Calculated results with some random noise added

polar orthorhombic HfO2, F on O's site by approximate HSE06 → ε(+1/-1) referenced to the valence band edge 5.22 eV